Surrogate-model predictions

{"compound": "monoclinic ZrO2", "space_group": "P21/c", "system": "single Nb atom replacing Zr directly beside one C atom in an interstitial position", "method": "estimated HSE06", "remark": "shallow levels aren't counted", "transition level above valence band (-1/-2) [eV]": 4.44}